# ML estimates for real and hypothetical materials (not simulated directly)

Zr15WO9N16 in R3, (01-12) surface by ML-r²SCAN => surface energy per unit area 1.60 J/m^2